Estimates, from a fitted model

# ML-estimated refractive index; ML-estimated bulk modulus [GPa]
Al2Ba3H12O12 (#230): 1.63 45
SrMg(CO3)2: 1.63 80
Y2Ta2MoO11: 2.15 140
PtF2 (#19): 2.01 90
Li2ZnO2 (#224): 1.77 90
SrCdV2O7: 1.97 70
Al1.2Ga0.8O3: 1.82 220
Ba2FeTeO6: 2.17 150
Pm-3m P0.9As0.1H4CoF3: 1.58 30
Rb4V5CuBrO15: 1.87 37
P63mc NaClO7H6: 1.44 23
Cs2Zn0.9Hg2.1S4: 2.21 26
Ba0.8Cu0.2NdI5O15: 1.93 39
Ba6Os2N6O: 2.37 61
Sr4Ta2WO12: 2.09 120
(NH4)2SnF6: 1.44 22